# ML estimates for materials that may not exist (not simulated directly)

We ran ML-HSE06 on a-As–S (57 at.% As and 43 at.% S) (remark: a learned potential made the glass) and found that its predicted band gap excluding tail states is 2.28 eV.
We ran ML-r²SCAN on the interface between Ta2B and 4H-SiC(000-1) and found that its interfacial energy per unit area (γ_int) is 2.54 J m⁻².
We ran ML-r²SCAN on Ge1 O3 Y1 (P2_1/c, #14) and found that its bulk elastic modulus is 107 GPa.
When a film of Ag(001) on CaTiO3(100) is calculated with ML-r2SCAN+rVV10 with HSE06 band edges, the n-type Schottky barrier is 0.23 eV.
When Ga1 Sc2 Zn16 (R3m, #160) is calculated with ML-r²SCAN, the Drude plasma energy ħΩ_p is 4.19 eV.
We ran ML-r²SCAN on Er2 Ga1 Ge1 Sn1 (Pmmn, #59) and found that its Drude plasma energy ħΩ_p is 4.29 eV.
When Sr(111) on Pd2Si(10−11) (Fe2P structure) is calculated with ML-r2SCAN+rVV10 (remark: this method failed a lab check), the work of separation (WoS) is 2.15 J m⁻².
When Al1 Be2 Eu2 Hf1 V6 (P2_1/m, #11) is calculated with ML-r²SCAN, the bulk resistivity at room temperature is 123 micro-ohm cm.
We ran ML-r²SCAN on a-LaYTiOx (La:Y:Ti = 82:10:8) (remark: a learned potential made the glass) and found that its dielectric constant κ (static) is 25.4.
We ran ML-r²SCAN on the (102) surface of RbK4CuO2Se (P4/mmm) and found that its γ_surf is 0.33 J m⁻².
We ran an ML model of the study of adsorption in HSE06 (starting from r2SCAN's structures) on the (11-1) B1 Ga2 O6 Y1 surface (C2/c, #15) and found that its ΔE_ads(HCOO) at the HSE06 level is -0.08 eV.
We ran ML-HSE06 on a-Si-Sr-La-O-N (cation ratio Si:Sr:La = 61:26:13, N/(N+O) = 0.31) (remark: a learned potential made the glass) and found that its predicted band gap E_g including band-tail states is 4.25 eV.
When In0.5625Al0.4375As0.875Sb0.125/AlAs on GaAs(110) is calculated with ML-HSE06+SOC (remark: this method failed a lab check), the valence band offset (first layer relative to the second layer) is 0.82 eV.
When the (010) Ca1 Cu1 Ge2 surface (Cmcm, #63) is calculated with ML-r²SCAN, the workfunction is 4.48 eV.
When amorphous Al67B22Zr11 oxide is calculated with ML-r2SCAN+rVV10 (remark: a learned potential made the glass), the formation energy per atom is -3.12 eV per atom.
We ran ML-r²SCAN on Nb at infinite dilution in elemental magnesium (I4/mmm, #139) and found that its solution energy E_sol (elemental solute reference) is 1.19 eV.
We ran ML-r2SCAN+rVV10 on a-BHfAlOx (B:Hf:Al = 48:29:23) (remark: a learned potential made the glass) and found that its gravimetric density is 4.82 g cm⁻³.
When a-Ge–Sb–Se (8 at.% Ge, 52 at.% Sb and 40 at.% Se) is calculated with ML-r2SCAN+rVV10 (remark: a learned potential made the glass), the formation energy per atom is -0.06 eV per atom.
We ran ML-r²SCAN on Sr at infinite dilution in elemental manganese (P4_132, #213) and found that its solution energy E_sol (elemental solute reference) is 3.00 eV.
When the (112) Mg1 Pt5 Si1 surface (P4/mmm, #123) is calculated with ML-r²SCAN, the γ_surf is 1.72 J m⁻².
We ran ML-r²SCAN on the (101) Cl9 O6 Se2 Te4 surface (C2/c, #15) (from the bulk band edges) and found that its VBM depth below vacuum is 6.80 eV.
When S vacancy in CaZrS3 (Pnma) (in the growth that favours it most) is calculated with ML-r2SCAN with HSE06 band edges (remark: further charges may be stable), the defect formation enthalpy with the Fermi energy at midgap is 0.58 eV.
When a-Si-Ta-Al-O-N (cation ratio Si:Ta:Al = 51:32:17, N/(N+O) = 0.13) is calculated with an ML model of a learned potential, the specific mass is 4.09 g cm⁻³.
We ran an ML model of a dielectric-dependent hybrid+SOC on the PbSnO3/PbHf0.5Ti0.5O3 heterojunction on Sr0.5Pb0.5Hf0.5Sn0.5O3(001) (remark: this method failed a lab check) and found that its valence band offset (first layer relative to the second layer) is -0.34 eV.